ML-r2SCAN and r2SCAN+rVV10 gives Ag3Ga5Al2Be3Te9Se6 (Cm, #8) a static dielectric constant ε_0 of 10.6.
ML-r²SCAN predicts that NaKGe2Sb4Se13 (P4/nmm, #129) has a static dielectric constant ε_0 of 22.1.
ML-r2SCAN and r2SCAN+rVV10 predicts that Zn3Rb2S4 (Ibam, #72) has a static dielectric constant ε_0 of 8.7.
ML-r²SCAN predicts that Sr4SnW2O12 (R-3) has a static dielectric constant ε_0 of 28.5.
ML-r²SCAN gives Li4Cr3Si3O12Br (P-43n) a static dielectric constant ε_0 of 6.6.
ML-r2SCAN+rVV10 gives Ga4MgSe7 (Imm2, #44) a static dielectric constant ε_0 of 9.8.
ML-r2SCAN+rVV10 predicts that Na6Cd5SnSb4 (I-4) has a static dielectric constant ε_0 of 24.5.
ML-r²SCAN gives GaAgRb2As2 (Ibam, #72) a static dielectric constant ε_0 of 14.7.